Neural-network predictions for real and hypothetical materials.

compound	space group	method	resistivity ρ at 300 K [micro-ohm cm]
Ti5ZnSnSb2	Cmcm	ML-r2SCAN meta-GGA	57
orthorhombic Ag4Pt6Rh5	Immm, no. 71	ML-r2SCAN meta-GGA	17.1
rhombohedral Ti2Mo2Tc	R-3m, no. 166	ML-r2SCAN meta-GGA	13.7
monoclinic Mg5Ti6Fe18O6	P21/c, no. 14	ML-r2SCAN meta-GGA	95
hexagonal Zr2SiC	P63/mmc, no. 194	ML-r2SCAN meta-GGA	24.2
tetragonal Pd8Se	I4/mmm, no. 139	ML-DFT (PBEsol)	35.4
tetragonal TiCo3Ga2	P4/mmm, no. 123	ML-r2SCAN meta-GGA	15.5
HfTi3C4	Pm-3m	ML-r2SCAN meta-GGA	14.2
Ti2SiTe2	R-3m	ML-r2SCAN meta-GGA	45.5
Ca3SiPt9Au6	I4mm	ML-r2SCAN meta-GGA	23.1
Hf3SnSe2C2	P3m1	ML-DFT (PBEsol)	21.3
monoclinic NiPd8Ag2	C2/m, no. 12	ML-r2SCAN meta-GGA	10.7
orthorhombic Hf2ZnSnPd	Amm2, no. 38	ML-PBEsol + spin-orbit coupling	61
tetragonal BaSrY6Ti2Os6Sb2	P4mm, no. 99	ML-r2SCAN meta-GGA	36.4
tetragonal TaGa3	I4/mmm, no. 139	ML-PBEsol + spin-orbit coupling	29.8
orthorhombic BaPt4	Imma, no. 74	ML-r2SCAN meta-GGA	32.7
hexagonal titanium tin carbide	P63/mmc, no. 194	ML-PBEsol + spin-orbit coupling	14.3
CaNiSn3	I4mm	ML-r2SCAN meta-GGA	24.6
monoclinic Zr3Ti3BeB29	C2/m, no. 12	ML-DFT (PBEsol)	17.8
tetragonal K2Ag2PdTe3	P4/nmm, no. 129	ML-r2SCAN meta-GGA	57
orthorhombic Cu2SnTe3	Imm2, no. 44	ML-r2SCAN meta-GGA	58
Zr4NiZn	P4/mmm	ML-r2SCAN meta-GGA	52
orthorhombic Pa2FeB10	Pbam, no. 55	ML-DFT (PBEsol)	29.7
hexagonal ZnBi	P63/mmc, no. 194	ML-PBEsol + spin-orbit coupling	19.2
Ta4O5	I41/amd	ML-r2SCAN meta-GGA	55
monoclinic Co4B3Mo2W2C	Pm, no. 6	ML-r2SCAN meta-GGA	50
tetragonal Sr2CoLaO6	I4/m, no. 87	ML-DFT (PBEsol)	85
cubic MgPdAgZn	F-43m, no. 216	ML-r2SCAN meta-GGA	5.5
trigonal Mg5CBi2	P-3m1, no. 164	ML-r2SCAN meta-GGA	55
hexagonal Mn5Al2V4NiPd2	P-6m2, no. 187	ML-DFT (PBEsol)	70
Tl2Sb3Te6	C2/m	ML-r2SCAN meta-GGA	119
triclinic TiZnAl	P1, no. 1	ML-DFT (PBEsol)	40.4